Source of all values: a machine-learned model estimating the named method's output, not calculations or measurements. Some random noise has been added.

For an extra fluorine atom between lattice sites at the buried interface of V<sub>2</sub>H-covered Si (001) (remark: an idealized interface), estimated r²SCAN gives the interface segregation energy (referenced to the dopant inside the semiconductor, negative if the best interface site attracts it) as -1.6 eV.
For the interface segregation energy (lowest-energy interface site minus semiconductor bulk site) of interstitial hydrogen at the interface between a-Al<sub>0.5</sub>Ca<sub>0.5</sub>O<sub>0.91</sub>N<sub>0.23</sub> and Si<sub>3</sub>Ge (001) (remark: an idealized interface; a learned potential made the glass), estimated r²SCAN yields about -0.7 eV.
For reference, the estimated r²SCAN segregation energy (energy change on moving the dopant from inside the semiconductor to its most stable interface site) for substitutional nitrogen where Nb<sub>3</sub>Pt (relaxed from COD 1538015) meets Si (001) (remark: an idealized interface) is about -1.9 eV.
The estimated r²SCAN interfacial segregation energy for the tantalum interstitial at the interface that Si (111) forms with CuGa<sub>2</sub> (remark: an idealized interface) is -1.6 eV.
Estimated r²SCAN | an interface between a-Y<sub>2</sub>O<sub>3</sub> and Si (001) containing substitutional phosphorus on the Si site (remark: an idealized interface; a learned potential made the glass) | minimum segregation energy (interface minus semiconductor interior, at the most favourable site) | -0.8 eV
As for the Ni<sub>5</sub>Ga<sub>3</sub> (relaxed from COD 1523251)/Si (111) heterointerface hosting bismuth occupying one Si site (remark: an idealized interface), the dopant segregation energy (best interface site relative to the semiconductor interior, negative if the interface is preferred) with estimated r²SCAN comes out at about -0.7 eV.
Next is the C_Ge substitutional defect at the interface between a-SiO<sub>2</sub> and Ge (001) (remark: an idealized interface; a learned potential made the glass), where estimated r²SCAN puts the segregation energy (minimum dopant energy over interface sites minus its energy within the semiconductor) at -0.66 eV.
The estimated r²SCAN segregation energy (energy change on moving the dopant from inside the semiconductor to its most stable interface site) for carbon on a host lattice site placed at the Al-on-Si (110) interface (remark: an idealized interface) is about -0.67 eV.
Density functional theory with estimated r²SCAN puts the interfacial dopant segregation energy for the a-Al<sub>2</sub>Mg<sub>2</sub>O<sub>5</sub>/Si (001) heterointerface hosting an interstitial manganese atom (remark: an idealized interface; a learned potential made the glass) at -0.27 eV.
Note on the Au<sub>3</sub>Zn/Si (111) interface with a single boron interstitial (remark: an idealized interface): segregation energy (best interface site versus semiconductor bulk, negative values favour pile-up) with estimated r²SCAN is about -2.8 eV.
For an extra platinum atom between lattice sites at the Si (001) face beneath a layer of PdSn<sub>3</sub> (remark: an idealized interface), the solute segregation energy (energy with the dopant at its preferred interface site less that with it in the semiconductor) expected from estimated r²SCAN is -3.18 eV.
Applied to hafnium at an interstitial site at the plane of contact between Hf<sub>5</sub>Ge<sub>3</sub> and Si (001) (remark: an idealized interface), estimated r²SCAN gives the segregation energy (minimum dopant energy over interface sites minus its energy within the semiconductor) as -3.15 eV.
The estimated r²SCAN functional places the solute segregation energy (energy with the dopant at its preferred interface site less that with it in the semiconductor) for an interstitial hafnium atom sitting between the Ni film and the Si (001) surface (remark: an idealized interface) at -4.15 eV.
For an interface between MnSi and SiGe (001) containing antimony on the Si sublattice (remark: an idealized interface), we find the estimated r²SCAN interfacial segregation energy to be about -0.9 eV.
